{"compound": "a-As25Ge3Se63S9", "method": "an ML model of a learned potential", "mass density [g/cm3]": 4.01}
{"compound": "KBiS2(10-14) (R-3m)/SrO2(001) (I4/mmm)", "method": "ML-r2SCAN+rVV10", "remark": "this method failed a lab check", "separation work [J/m2]": 0.43}
{"compound": "Cs4B2S5", "space_group": "#8", "method": "ML-r2SCAN+rVV10", "m_e* [m₀]": 2.19}
{"compound": "(001)-oriented MoZr4N4 surface", "space_group": "#87", "method": "ML-RPBE", "E_ads of OH (RPBE) [eV]": -1.26}
{"compound": "Ga12WMo3S2O36", "space_group": "#1", "method": "ML-DFT-r2SCAN", "high-frequency dielectric constant ε_∞": 3.76}
{"compound": "Cu3Sb2", "space_group": "C2", "method": "ML-r2SCAN+rVV10", "modulus of rigidity (G) [GPa]": 29.9}
{"compound": "Zn2Cd2SO3", "space_group": "P1", "method": "ML-GW (G0W0 from r2SCAN)", "estimated band gap [eV]": 1.75}
{"compound": "calcium metagermanate", "space_group": "#62", "system": "Ge(Ca), at the chemical potential limit most favorable to the defect", "method": "ML-r2SCAN with HSE06 band edges", "remark": "further charges may be stable", "ΔH_f (E_F = E_VBM + E_g/2) [eV]": 0.88}
{"compound": "(10-10)-oriented Mg2CoIn3 surface", "space_group": "#194", "method": "ML-RPBE", "H adsorption energy (RPBE) [eV]": -0.14}
{"compound": "Ga4HgH2S8", "space_group": "#165", "method": "ML-r2SCAN+rVV10", "m_e* [m₀]": 0.32}
{"compound": "Ca2YTa3Ge2O15", "space_group": "P2/c", "method": "ML-DFT-r2SCAN", "heat of formation [eV per atom]": -3.00}
{"compound": "SrAg6F8", "space_group": "#148", "method": "ML-DFT-r2SCAN", "ε_s": 12.0}
{"compound": "Ba2LaTaO6", "space_group": "#7", "method": "ML-DFT-r2SCAN", "high-frequency dielectric constant ε_∞": 4.27}
{"compound": "Ta5Mn3O12", "space_group": "P321", "system": "(03-32) surface", "method": "ML-DFT-r2SCAN", "IP [eV]": 4.03}
{"compound": "(311)-oriented Cr2Re surface", "space_group": "#227", "method": "ML-DFT-r2SCAN", "N adsorption energy (r2SCAN) [eV]": -2.60}
{"compound": "NaNbO3/PbTiO3 heterostructure on a (001) SrTiO3 substrate", "method": "an ML model of a dielectric-dependent hybrid+SOC", "remark": "this method failed a lab check", "conduction band discontinuity ΔE_c (positive if higher in PbTiO3) [eV]": 0.19}
{"compound": "amorphous Mg32In11Te44Se13", "method": "ML-r2SCAN+rVV10", "remark": "a learned potential made the glass", "mass density [g/cm3]": 4.72}
{"compound": "K8OBr3Cl3", "space_group": "R-3m", "method": "ML-r2SCAN+rVV10", "heat of formation [eV per atom]": -1.91}
{"compound": "HfO2 covered by LuPt, with 4.5 O/nm² at the interface", "method": "ML-DFT-r2SCAN", "remark": "a learned potential made the glass; this method failed a lab check", "Φ_m,eff [eV]": 3.84}
{"compound": "Y4Be7Zn7Cu2", "space_group": "#59", "method": "ML-DFT-r2SCAN", "plasma frequency [eV]": 3.81}
{"compound": "ordered Sn0.5Ge2.5As", "space_group": "#160", "method": "ML-r2SCAN+rVV10", "bulk modulus B_0 [GPa]": 56}
{"compound": "amorphous Si78Nb16Ta6 oxide", "method": "ML-r2SCAN+rVV10", "remark": "a learned potential made the glass", "ΔE_form [eV per atom]": -2.95}
{"compound": "(110)-oriented Ni9IrPt2 surface", "space_group": "#123", "method": "ML-DFT-r2SCAN", "work function Φ [eV]": 4.74}
{"compound": "Ti3O4", "space_group": "Fd-3m", "method": "ML-DFT-r2SCAN", "estimated band gap [eV]": 0.00}
{"compound": "KTl2InCl6", "space_group": "#13", "method": "ML-r2SCAN+rVV10", "estimated band gap [eV]": 3.76}
{"compound": "ZrRu2/InP(001) stack", "method": "ML-r2SCAN with HSE06 band edges", "remark": "this method failed a lab check", "Φ_Bn [eV]": 0.28}
{"compound": "In0.4375Al0.375Ga0.1875As/AlSb0.625As0.375 heterostructure on a (001) InP substrate", "method": "ML-HSE06+SOC", "remark": "this method failed a lab check", "valence band discontinuity ΔE_v (positive if higher in In0.4375Al0.375Ga0.1875As) [eV]": -0.33}
{"compound": "HgBiAs", "space_group": "#160", "method": "ML-DFT-r2SCAN", "estimated band gap [eV]": 0.00}
{"compound": "SrCr2VO6", "space_group": "Cmc21", "method": "ML-r2SCAN+U", "modulus of rigidity (G) [GPa]": 55}
{"compound": "Tl4UO5", "space_group": "#87", "system": "neutral V(U), U-rich chemical potentials", "method": "ML-DFT-r2SCAN", "formation energy [eV]": 12.91}
{"compound": "Sr3AlBSe2O4", "space_group": "#15", "system": "carriers: electrons", "method": "ML-HSE06 with spin-orbit coupling where it matters, over all directions", "m_e* [m₀]": 0.44}
{"compound": "Sr6Ag5Sn", "space_group": "#71", "method": "ML-DFT-r2SCAN", "plasma frequency [eV]": 3.28}